About these data: all values are estimated by a machine-learned model of the named method and are neither calculated nor measured. Some random noise has been added.

In the case of one zirconium atom in an interstitial position at the Y<sub>5</sub>Sn<sub>3</sub> (relaxed from COD 1527516)/Si(001) interface (remark: an idealized interface), the interfacial dopant segregation energy from ML-r²SCAN is -1.7 eV.
[ML-r²SCAN] The segregation energy (final minus initial energy as the dopant leaves the semiconductor interior for the best interface site) for tungsten at an interstitial site at the Si(110) face beneath a layer of Ta (remark: an idealized interface) is -3.5 eV.
In ML-r²SCAN, the dopant segregation energy associated with an interstitial nitrogen atom sitting between the Pt<sub>2</sub>Ge (Fe2P type) film and the Si(111) surface (remark: an idealized interface) is -1.2 eV.
The predicted bulk-to-interface segregation energy for the Ag_i defect sitting between the Ca (fcc) film and the Si(111) surface (remark: an idealized interface), using ML-r²SCAN, is -2.9 eV.
In this work, the segregation energy for a substitutional selenium atom at the interface of Mo<sub>3</sub>Ge on Si(001) (remark: an idealized interface) at the ML-r²SCAN level is -2.47 eV.
[ML-r²SCAN] The solute segregation energy (energy with the dopant at its preferred interface site less that with it in the semiconductor) for a substitutional tellurium atom at the junction of TaN and Si(111) (remark: an idealized interface) is about -0.9 eV.
Method: ML-r²SCAN; property: best-site segregation energy (interface minus semiconductor interior); structure: the YSi/SiGe(110) heterointerface hosting the C_Si substitutional defect (remark: an idealized interface); value: -0.33 eV.
[ML-r²SCAN] The segregation energy (final minus initial energy as the dopant leaves the semiconductor interior for the best interface site) for substitutional beryllium where PdSi meets SiGe(110) (remark: an idealized interface) is -1.54 eV.
The ML-r²SCAN dopant segregation energy (positive if the dopant prefers the semiconductor interior to every interface site) for the Sb_Si substitutional defect at an interface site in the Er<sub>5</sub>Si<sub>3</sub>/Si(001) stack (remark: an idealized interface) is -1.20 eV.
For interstitial sulfur at the Si(111) face beneath a layer of Yb (remark: an idealized interface), the dopant segregation energy at the ML-r²SCAN level of theory is -4.9 eV.
Based on ML-r²SCAN, the segregation energy (dopant energy at the best interface site minus that inside the semiconductor) for nitrogen on a host lattice site where Mg meets Si(111) (remark: an idealized interface) is estimated at -1.70 eV.
Density functional theory with ML-r²SCAN puts the best-site segregation energy (interface minus semiconductor interior) for the a-In<sub>0.8</sub>Nb<sub>0.2</sub>O<sub>1.7</sub>/Si(001) heterointerface hosting the manganese interstitial (remark: an idealized interface; a learned potential made the glass) at 0.1 eV.
For a system consisting of the Ni<sub>3</sub>Ge (Cu3Au type)/Si(001) heterointerface hosting an extra zinc atom between lattice sites (remark: an idealized interface), the ML-r²SCAN segregation energy (energy change on moving the dopant from inside the semiconductor to its most stable interface site) is about -1.5 eV.
